All values below are estimates from a machine-learned model of what the named method would give, not calculations or measurements. Some random noise has been added.

When Sr (001) on Ti-terminated Ti<sub>5</sub>Si<sub>3</sub> (0001) with O at a coverage of 2.00 ML where the two meet (remark: this method has passed no lab check, and failed one on pairs that react) is treated with ML-estimated r²SCAN+rVV10, the interfacial work of separation is 3.2 J/m^2.
In the case of Sb on O's site next to Ta on La's site in hexagonal La2O3 (P-3m1), the E$_b$ (neutral defects, positive = bound) from ML-estimated DFT-HSE06 is 3.6 eV.
Result for the Sb (0001)/V-terminated SrVO<sub>3</sub> (001) junction incorporating P at 11.8 atoms per nm² (remark: this method has passed no lab check, and failed one on pairs that react), ML-estimated r²SCAN+rVV10 level, film-substrate work of separation (including relaxation, with the impurity remaining on the surface where it is more stable): about 0.3 J/m^2.
This section concerns an interface between Re (hcp) and SiGe (110) containing a single vanadium interstitial (remark: an idealized interface), whose interface segregation energy in ML-estimated DFT-r2SCAN is -2.8 eV.
Entry for a substitutional magnesium impurity at the germanium site complexed with a substitutional iron impurity at the silicon site (Mg_Ge–Fe_Si) in zinc-blende Si0.5Ge0.5 (ordered alloy): ML-estimated DFT-HSE06 binding energy (positive if they attract) (between neutral defects) = about 1.03 eV.
In this work, the work of separation after relaxation for the Bi (0001)/WO<sub>3</sub> (001) boundary decorated with O at a dose of 1.1e15 cm^-2 (remark: this method failed a lab check: a work of adhesion's change between two substrates) at the ML-estimated r²SCAN+rVV10 level is 0.3 J/m^2.
Result for the antimony–scandium complex (Sb_{Ge}–Sc_{i}) in zinc-blende SiGe (No. 216, atomically ordered alloy), ML-estimated DFT-HSE06 level, complex binding energy (neutral pair from neutral constituents, positive means attraction): 0.70 eV.
According to ML-estimated DFT-r2SCAN, the minimum segregation energy (interface minus semiconductor interior, at the most favourable site) for vanadium at an interstitial site at the junction of Cd and Si (110) (remark: an idealized interface) equals about -1.2 eV.
Evaluating the relaxed film-substrate work of separation for In (101) bonded to MoSi-terminated Mo<sub>3</sub>Si (001) with Zr at a dose of 9.3e14 cm^-2 in between (remark: this method has passed no lab check, and failed one on pairs that react) with ML-estimated r²SCAN+rVV10 gives about 2.5 J/m^2.
Property: relaxed film-substrate work of separation; system: the Ca (111)/TiN (110) interface after the addition of C impurities at 1.3e15 cm⁻² (remark: not checked against measurements); ML-estimated DFT-r2SCAN value: 1.66 J/m^2.
The predicted pairing energy (positive if bound) for neutral pair from neutral constituents for the (Scᵢ–Nᵢ) defect complex in ZnTe (F-43m), using ML-estimated DFT-HSE06, is about 3.71 eV.
As for PtCoO<sub>2</sub> (01-12) coated with Rh (111), with N at an areal density of 7.2 nm^-2 at the boundary (remark: not checked against measurements), the work of separation (relaxed separated slabs minus the joined interface, per unit area, with the impurity on its preferred side) with ML-estimated DFT-r2SCAN comes out at about 1.2 J/m^2.
Our ML-estimated DFT-r2SCAN estimate of the relaxed film-substrate work of separation for a film of Au (001) on AlF<sub>3</sub> (01-12) with 1.2e15 atoms/cm² of S at the interface (remark: not checked against measurements) is 0.03 J/m^2.
The ML-estimated r²SCAN+rVV10 data give the relaxed separation work for N-terminated Ta<sub>2</sub>N (-12-11) coated with Sr (111), with C at an areal density of 4.9 nm^-2 at the boundary (remark: this method has passed no lab check, and failed one on pairs that react) as 1.80 J/m^2.
